Machine-learning estimates, not calculations

Crystal, Space group, Case, Theory, Remark, Result
tetragonal rutile SnO2, -, Mo_Sn–Mg_Sn center, surrogate HSE06, shallow levels aren't counted, (2+/+) defect level above the top of the valence band 0.11 eV
wurtzite AlN, P63mc, Ga on N's site next to Sn on Al's site, estimated HSE06, shallow levels aren't counted, (5+/4+) defect level above the top of the valence band 0.32 eV
rutile GeO2, P42/mnm, Ca on Ge's site next to Fe on Ge's site, estimated HSE06, shallow levels aren't counted, (+/0) defect level above the top of the valence band 0.57 eV
low quartz (SiO2), -, H_i–Nb_Si center, ML-HSE06, shallow levels aren't counted, (2+/+) defect level above the top of the valence band 3.28 eV
diamond cubic Si, "Fd-3m, #227", Na in an interstitial position adjacent to substitutional vanadium, ML-HSE06, shallow levels aren't counted, (+/0) defect level above the top of the valence band 0.53 eV
zinc blende BN, -, v_N–Ga_B center, surrogate HSE06, shallow levels aren't counted, (3+/2+) defect level above the top of the valence band 0.03 eV
cubic Y2O3, Ia-3, Fe on Y's site next to O on Y's site, ML-HSE06, shallow levels aren't counted, (3+/2+) defect level above the top of the valence band 0.46 eV
zinc blende Si0.5Ge0.5, -, "Fe_i–Cu_i center, an ordered alloy", ML-HSE06, shallow levels aren't counted, (2+/+) defect level above the top of the valence band 0.17 eV
beta-Si3N4, "P63/m, #176", Te_N–Ge_Si center, ML-HSE06, shallow levels aren't counted, (+/-) defect level above the top of the valence band 3.64 eV
anatase TiO2, -, v_Ti–Ca_Ti center, ML-HSE06, shallow levels aren't counted, (2-/6-) defect level above the top of the valence band 2.09 eV
InGaZnO4, P2/m, "Nb on Ga's site next to W on In's site, an ordered alloy", surrogate HSE06, shallow levels aren't counted, (5+/4+) defect level above the top of the valence band 1.6 eV
CaF2, Fm-3m, Na on Ca's site next to Sn on Ca's site, estimated HSE06, shallow levels aren't counted, (2-/3-) defect level above the top of the valence band 8.76 eV
4H-SiC, P63mc, F on C's site next to Mg on Si's site, estimated HSE06, shallow levels aren't counted, (0/-) defect level above the top of the valence band 1.88 eV
bixbyite In2O3, -, F_i–P_O center, ML-HSE06, shallow levels aren't counted, (4+/2+) defect level above the top of the valence band 1.62 eV
cubic BAs, "F-43m, #216", Ti_B–N_As center, ML-estimated HSE06, shallow levels aren't counted, (+/0) defect level above the top of the valence band 0.7 eV
MgO, Fm-3m, B on Mg's site next to Zr on Mg's site, surrogate HSE06, shallow levels aren't counted, (-/2-) defect level above the top of the valence band 6.45 eV